{"formula": "C₆H₄ClCu₂N₅", "sg": "Cc", "xc": "ML-r²SCAN+rVV10 shifted to the HSE06 gap", "optical anisotropy Δn (589 nm)": 0.53}